Predictions of a model fitted to DFT for possibly hypothetical materials (not first-principles results)

1. Re-terminated rhenium diboride (0001) with a ruthenium (0001) overlayer: ML-r²SCAN+rVV10 (remark: this method failed a lab check) reversible work per unit area to separate the interface into two free surfaces 5.75 J/m2
2. niobium monoboride (010) with a gold (111) overlayer: ML-r²SCAN+rVV10 (remark: this method failed a lab check) reversible work per unit area to separate the interface into two free surfaces 3.63 J/m2
3. Al-terminated Nb2AlC (0001) with a gold (111) overlayer: ML-r²SCAN+rVV10 (remark: this method failed a lab check) reversible work per unit area to separate the interface into two free surfaces 3.28 J/m2
4. CuZn(110) on Al2O3(01−12) (corundum structure): ML-r²SCAN+rVV10 (remark: this method failed a lab check) reversible work per unit area to separate the interface into two free surfaces 1.00 J/m2
5. Cu(111) on SrMoO4(112) (scheelite structure): ML-r²SCAN+rVV10 (remark: this method failed a lab check) reversible work per unit area to separate the interface into two free surfaces 0.70 J/m2
6. tin monoxide (001) with a tin (100) overlayer: ML-r²SCAN+rVV10 (remark: this method failed a lab check) reversible work per unit area to separate the interface into two free surfaces 0.41 J/m2
7. Si-terminated titanium silicon carbide (0001) with a rhenium (0001) overlayer: ML-r²SCAN+rVV10 (remark: this method failed a lab check) reversible work per unit area to separate the interface into two free surfaces 4.58 J/m2
8. vanadium disilicide (11−21) with an AgMg (110) overlayer: ML-r²SCAN+rVV10 (remark: this method failed a lab check) reversible work per unit area to separate the interface into two free surfaces 2.02 J/m2
9. niobium pentoxide (110) with a barium (110) overlayer: ML-r²SCAN+rVV10 (remark: this method failed a lab check) reversible work per unit area to separate the interface into two free surfaces 2.20 J/m2
10. titanium nitride (110) with a lithium (110) overlayer: ML-r²SCAN+rVV10 (remark: this method failed a lab check) reversible work per unit area to separate the interface into two free surfaces 2.53 J/m2
11. magnesium aluminate (001) with an antimony (0001) overlayer: ML-r²SCAN+rVV10 (remark: this method failed a lab check) reversible work per unit area to separate the interface into two free surfaces 0.31 J/m2
12. hafnium carbide (001) with a CuPd (110) overlayer: ML-r²SCAN+rVV10 (remark: this method failed a lab check) reversible work per unit area to separate the interface into two free surfaces 2.85 J/m2